Compound; Symmetry; Method; Wavelength (dip in reflectance) [nm]
V₃WZr; C2/m, no. 12; ML-r²SCAN; 446